| Crystal | Symmetry | Method | Estimated band-gap energy [eV] |
|---|---|---|---|
| Mg2S2Br3 | P-1 | ML-r2SCAN | 2.4 |
| Sc3Os4Sn | Im-3m | ML-r2SCAN | 0.0 |
| NiNbRh2 | P4/mmm | ML-r2SCAN | 0.0 |
| Na2Cu2CrGa4 | C2/m | ML-r2SCAN | 0.0 |
| trigonal Hf7Sc2Hg6 | P-3c1 | ML-r2SCAN | 0.0 |
| monoclinic MgMn7CrO16 | Pc | ML-r²SCAN+U | 0.7 |
| monoclinic MnPd4Si | C2/m | ML-r2SCAN | 0.0 |
| rhombohedral La6CoIn2C | R-3 | ML-r2SCAN | 0.0 |